# A fitted model's guesses for real and hypothetical materials (not simulated directly)

ML-r2SCAN+rVV10 run on GePd6Sb5 in #128 finished: lightness in the CIE L*a*b* color space = 85.5
ML-r2SCAN+rVV10 run on Ba2LaS3 in #12 finished: lightness in the CIE L*a*b* color space = 31.9
ML-r²SCAN run on La8NiRh2 in #141 finished: lightness in the CIE L*a*b* color space = 81.4
ML-r²SCAN run on Au4RuZn2Zr in #166 finished: lightness in the CIE L*a*b* color space = 80.4
ML-r²SCAN run on Al3Cu8Y3 in #71 finished: lightness in the CIE L*a*b* color space = 82.9
ML-r²SCAN run on Ac5Ge3Tm in #193 finished: lightness in the CIE L*a*b* color space = 75.9
ML-r²SCAN run on Zr4SbS2 in Cmcm finished: lightness in the CIE L*a*b* color space = 77.7
ML-r²SCAN run on KRbY6Al4 in Fm-3m finished: lightness in the CIE L*a*b* color space = 76.9
ML-r²SCAN run on SrAg3In in Cm finished: lightness in the CIE L*a*b* color space = 87.4
ML-r2SCAN+rVV10 run on AgCo2InTe6 in #4 finished: lightness in the CIE L*a*b* color space = 74.0
ML-r²SCAN run on Mn6Cu10Mo39W6 in R32 finished: lightness in the CIE L*a*b* color space = 82.6
ML-r²SCAN run on ScCoRu in P4/nmm finished: lightness in the CIE L*a*b* color space = 81.0